Estimates for ideal, clean interfaces

formula	method	remark	work of separation [J/m2]
Cmcm YSi (010) on Pm-3m SrTiO3 (110)	ML-predicted r2SCAN+rVV10	this method failed a lab check: work of separation	1.44
Im-3m Li (100) on Fm-3m SrO (100)	ML-predicted r2SCAN+rVV10	this method failed a lab check: work of separation	1.05
Pm-3m TiRu (110) on Pm-3n V3Sb (110)	ML-predicted r2SCAN+rVV10	-	4.66
Cmcm Hf3AlN (010) on P4/mmm CoPt (100)	ML-predicted r2SCAN+rVV10	-	4.85
P6_3mc KSnAs (10-10) on P6_3/mmc SrCuAs (10-10)	ML-predicted r2SCAN+rVV10	-	0.84
I4/mcm Zr2Ni(101) on Pm-3n Nb3Sn(100)	ML-predicted r2SCAN+rVV10	-	3.8
I4/mmm MoSi2 (101) on Fd-3m YRh2 (110)	ML-predicted r2SCAN+rVV10	-	4.17
Fm-3m LiBr (100) on P-43n Ag3PO4 (100)	ML-predicted r2SCAN+rVV10	-	0.69